Crystal; Theory; Remark; Effective work function [eV]
MgCo on amorphous HfO2; ML-r2SCAN; "a learned potential made the glass; this method failed a lab check"; 3.3